| compound | theory | remark | result |
|---|---|---|---|
| Pnma GdScO3(100) on Fm-3m Rb2O(110) | ML-r2SCAN+rVV10 with HSE06 band edges | 4f levels left out | VBM of GdScO3 relative to Rb2O -1.65 eV |
| Y2Ti2O7(110)/RbSmO2(10-11) interface | ML-r2SCAN+rVV10 with HSE06 band edges | 4f levels left out | VBM of Y2Ti2O7 relative to RbSmO2 -0.56 eV |
| GaSe(0001) [P6_3/mmc]/KBrO3(11-20) interface | ML-r2SCAN+rVV10 with HSE06 band edges | - | VBM of GaSe relative to KBrO3 1.80 eV |
| R32 Ga7Te10(01-12) on P-3m1 MgBe2N2(0001) | ML-r2SCAN+rVV10 with HSE06 band edges | - | VBM of Ga7Te10 relative to MgBe2N2 0.78 eV |
| BaF2(111)/MgF2(100) interface | ML-r2SCAN+rVV10 with HSE06 band edges | - | VBM of BaF2 relative to MgF2 0.85 eV |
| Cu2ZnGeTe4(001)/Al4CO4(010) interface | ML-r2SCAN+rVV10 with HSE06 band edges | - | VBM of Cu2ZnGeTe4 relative to Al4CO4 3.04 eV |
| Ba3MgNb2O9(0001)/BaCu2O2(100) interface | ML-r2SCAN+rVV10 with HSE06 band edges | - | VBM of Ba3MgNb2O9 relative to BaCu2O2 -1.86 eV |
| P63mc ZnO(10-10) on P4/mbm RbAlF4(001) | ML-r2SCAN+rVV10 with HSE06 band edges | - | VBM of ZnO relative to RbAlF4 1.17 eV |
| cubic CdS(100)/RbF(100) interface, lattice match 2 | ML-r2SCAN+rVV10 with HSE06 band edges | - | VBM of CdS relative to RbF 3.02 eV |
| I-42m Cu2ZnGeS4(001) on R-3c AlF3(10-14), fit 2 | ML-r2SCAN+rVV10 with HSE06 band edges | - | VBM of Cu2ZnGeS4 relative to AlF3 7.04 eV |
| Pnnm FeAs2(001) on P-1 In4Sn3O12(001) | ML-r2SCAN+rVV10 with HSE06 band edges | - | VBM of FeAs2 relative to In4Sn3O12 2.53 eV |
| HgCdTe2(001) [zincblende (100)]/Ca3BiN(100) interface | ML-r2SCAN+rVV10 with HSE06 band edges | - | VBM of HgCdTe2 relative to Ca3BiN -1.22 eV |
| Imma MgB7(011) on I41/amd HfSiO4(101) | ML-r2SCAN+rVV10 with HSE06 band edges | - | VBM of MgB7 relative to HfSiO4 3.30 eV |
| Y2O3(110)/NaInS2(10-11) interface | ML-r2SCAN+rVV10 with HSE06 band edges | - | VBM of Y2O3 relative to NaInS2 -0.74 eV |
| BaF2(111)/Li2CeN2(0001) interface | ML-r2SCAN+rVV10 with HSE06 band edges | - | VBM of BaF2 relative to Li2CeN2 -5.83 eV |
| P63/mmc BaAgP(0001) on P-4m2 InGaAs2(112) [zincblende (110)] | ML-r2SCAN+rVV10 with HSE06 band edges | - | VBM of BaAgP relative to InGaAs2 0.82 eV |
| TaRuSb(110)/zinc-blende BN(110) interface | ML-r2SCAN+rVV10 with HSE06 band edges | - | VBM of TaRuSb relative to BN 2.22 eV |
| MgCl2(0001)/InSe(0001) [P6_3/mmc] interface | ML-r2SCAN+rVV10 with HSE06 band edges | - | VBM of MgCl2 relative to InSe -3.32 eV |
| KAs(001)/Ag2O3(110) interface | ML-r2SCAN+rVV10 with HSE06 band edges | - | VBM of KAs relative to Ag2O3 1.14 eV |
| Zn3P2(100)/PbClF(001) interface | ML-r2SCAN+rVV10 with HSE06 band edges | - | VBM of Zn3P2 relative to PbClF 3.25 eV |
| CaS(100)/RbTmO2(0001) interface | ML-r2SCAN+rVV10 with HSE06 band edges | 4f levels left out | VBM of CaS relative to RbTmO2 -2.65 eV |
| AgAlSe2(101)/CuGaSe2(103) interface | ML-r2SCAN+rVV10 with HSE06 band edges | - | VBM of AgAlSe2 relative to CuGaSe2 -0.64 eV |
| PbSb2O6(10-12)/InGaO3(0001) interface | ML-r2SCAN+rVV10 with HSE06 band edges | - | VBM of PbSb2O6 relative to InGaO3 0.86 eV |
| CaZrO3(010)/cubic CdSe(110) interface | ML-r2SCAN+rVV10 with HSE06 band edges | - | VBM of CaZrO3 relative to CdSe -1.98 eV |